Machine-learning estimates, not calculations

compound  symmetry  case  functional  result
bixbyite In2O3  Ia-3  nearest-neighbor pair of an extra, interstitial K atom and W in place of one In atom  surrogate HSE06  complex binding energy with E_F at the conduction band's bottom -0.58 eV
zinc-blende GaAs  -  Se_As-Cr_i complex  estimated HSE06  binding energy (positive if they attract) (between neutral defects) 0.22 eV
diamond (C)  -  complex of Si substituting for C and a C_i interstitial  ML-predicted HSE06  energy gain upon Si_C(0) + C_i(+1) → Si_C–C_i(+1) 1.29 eV
alpha-Al2O3  R-3c  Cd_Al-La_Al complex  surrogate HSE06  energy released by the reaction Cd_Al(0) + La_Al(0) → Cd_Al–La_Al(0) 0.62 eV
4H-SiC  -  Mg in place of one Si atom paired with O at a Si site  ML-estimated HSE06  binding energy (positive if they attract) (Mg_Si(-1) + O_Si(+2) → Mg_Si–O_Si(+1)) 1.93 eV
2H-MoS2  -  complex of zinc at a molybdenum site and substitutional zinc on the molybdenum sublattice  ML-predicted HSE06  energy released by the reaction Zn_Mo(-1) + Zn_Mo(-1) → Zn_Mo–Zn_Mo(-2) 0.73 eV
diamond cubic Si  -  extra, interstitial Cu atom next to a N_i interstitial  ML-estimated HSE06  reaction energy gain for Cu_i(+1) + N_i(0) → Cu_i–N_i(+1) 0.76 eV
rock-salt MgO  -  one Be atom in place of a host Mg atom and Ni at a site normally held by Mg side by side  ML-predicted HSE06  E_B (neutral) 0.31 eV
m-HfO2  -  1NN complex of the Be_Hf substitutional defect with the N interstitial  ML-estimated HSE06  charge-neutral pair binding energy 4.81 eV
bulk 2H-WSe2  -  Be on W's site next to interstitial Fe  ML-HSE06  binding energy, neutral complex from neutral partners 3.1 eV
HfZrO4  Pc  single Cu atom replacing Hf directly beside one Al atom in place of a host Hf atom, an ordered alloy  surrogate HSE06  stabilization energy of the pair in Al_Hf(0) + Cu_Hf(0) → Al_Hf–Cu_Hf(0) 1.32 eV
litharge-type SnO  -  Y on the Sn sublattice next to substitutional Sb on the Sn site  ML-estimated HSE06  energy released by the reaction Sb_Sn(+1) + Y_Sn(+1) → Sb_Sn–Y_Sn(+2) -0.17 eV
fluorite CeO2  -  one Y atom in place of a host Ce atom and an extra H atom between lattice sites on neighbouring sites  estimated HSE06  fixed-charge binding energy (q = +1) 0.38 eV
InGaZnO4  P2/m  Al_Ga substitutional defect and the Ag_In substitutional defect on neighbouring sites, an ordered alloy  ML-HSE06  binding energy (Fermi level at mid-gap) 0.05 eV
antiferrodistortive SrTiO3  -  nearest-neighbour configuration of a single Sc atom replacing Ti and Be substituting for Ti  estimated HSE06  charge-conserving binding energy for Be_Ti(-2) + Sc_Ti(-1) → Be_Ti–Sc_Ti(-3) -0.15 eV
wurtzite AlN  -  complex of an extra H atom between lattice sites and substitutional Fe on the Al site at nearest-neighbour separation  surrogate HSE06  complex binding energy with E_F at the conduction band's bottom -0.21 eV
BN  F-43m  interstitial Cr next to interstitial H  ML-predicted HSE06  binding energy (attraction positive) for Cr_i(+1) + H_i(0) → Cr_i–H_i(+1) 2.33 eV
zinc-blende InP  -  nearest-neighbor pair of a C atom at an interstitial site and P at an In site  ML-HSE06  binding energy with pair and constituents neutral 2.27 eV
α-quartz SiO2  -  Se on O's site next to interstitial K  ML-HSE06  complex binding energy, Se_O(+1) + K_i(+1) → Se_O–K_i(+2) -0.81 eV
SiGe, ordered as zinc blende (the real alloy is random)  -  Sn substituting for Ge adjacent to the F-on-Si substitution  ML-HSE06  pair binding energy at total charge +2 0.59 eV
HfSiO4  I41/amd  oxygen replacing a hafnium atom beside substitutional barium on the hafnium sublattice  ML-predicted HSE06  binding energy evaluated at the conduction band's bottom -1.34 eV
wurtzite GaN  P63mc  Ga_i-Na_i complex  surrogate HSE06  pair binding energy at total charge 0 0.32 eV
wurtzite ZnO  -  Al on the Zn site paired with Si at an O site  ML-HSE06  binding energy (positive if they attract) (between neutral defects) -0.08 eV
rutile SnO2  -  W_Sn-Ni_i complex  surrogate HSE06  charge-conserving binding energy for W_Sn(0) + Ni_i(0) → W_Sn–Ni_i(0) 0.54 eV